Machine-learning estimates, not calculations

Compound	Method	Remark	W_sep [J/m2]
cubic AgCl(100)/orthorhombic CoAsS(010) stack	ML-r²SCAN+rVV10	-	0.91
hexagonal HfB2(10-11)/cubic TlBr(110) stack	ML-r²SCAN+rVV10	this method failed a lab check: work of separation	0.96
Re(0001) coating on NbB(010)	ML-r²SCAN+rVV10	this method has passed no lab check, and failed one on pairs that react	4.85
Fd-3m YNi2(100) on Cmcm HfSi2(010)	ML-r²SCAN+rVV10	-	4.26
orthorhombic Cu3Ge(001)/hexagonal LaCu2(10-11) stack	ML-r²SCAN+rVV10	-	2.4
cubic LaB6(111)/hexagonal Pm(0001) stack	ML-r²SCAN+rVV10	-	2.39
cubic CuAu3(100)/orthorhombic CuSe2(001) stack	ML-r²SCAN+rVV10	-	1.82
Pnma NiGe(001) on Pnnm CaBr2(010)	ML-r²SCAN+rVV10	this method failed a lab check: work of separation	0.33
cubic YH2(111)/orthorhombic CuSe2(010) stack	ML-r²SCAN+rVV10	-	2.47
orthorhombic BaCO3(001)/SiC(111)B (F-43m) stack	ML-r²SCAN+rVV10	-	1.38
hexagonal Pt2B(0001)/SiO2(001) (P4_12_12) stack	ML-r²SCAN+rVV10	this method failed a lab check: work of separation	1.64
P6/mmm NdGa2(0001) on P-3m1 MgO2H2(0001)	ML-r²SCAN+rVV10	this method failed a lab check: work of separation	0.86